SiLaScON glass (25.4 at.% Si, 10.1 at.% La, 1.9 at.% Sc, 50.1 at.% O and 12.5 at.% N) by ML-r²SCAN (remark: a learned potential made the glass) → formation energy -2.8 eV/atom
As-Ga glass (29 at.% Ga, balance As) by ML-r2SCAN+D3 (remark: a learned potential made the glass) → formation energy -0.3 eV/atom
amorphous Ga57La25Y18 oxynitride with 20% N by ML-r²SCAN (remark: a learned potential made the glass) → formation energy -2.5 eV/atom
Ge-Te-S-Sb glass (32 at.% Te, 31 at.% S and 4 at.% Sb, balance Ge) by ML-r2SCAN+D3 (remark: a learned potential made the glass) → formation energy -0.1 eV/atom
Te-As-Se glass (36 at.% As and 15 at.% Se, balance Te) by ML-r2SCAN+D3 (remark: a learned potential made the glass) → formation energy 0.1 eV/atom
S-Sb glass (34 at.% Sb, balance S) by ML-r2SCAN+D3 (remark: a learned potential made the glass) → formation energy -0.2 eV/atom
amorphous Si93La7 oxide by ML-r²SCAN (remark: a learned potential made the glass) → formation energy -3.0 eV/atom
yttrium silicon oxide glass (Si/(Y+Si) = 0.4) by ML-r²SCAN (remark: a learned potential made the glass) → formation energy -3.5 eV/atom